* InSb0.0625P0.9375/InP heterostructure on a (001) InP substrate: ML-HSE06 with spin–orbit coupling (remark: this method failed a lab check) electron barrier from the first layer into the second 0.06 eV
* In0.25Al0.75As0.9375P0.0625/InP on In0.0625Ga0.9375As(110): ML-HSE06 with spin–orbit coupling (remark: this method failed a lab check) electron barrier from the first layer into the second -0.29 eV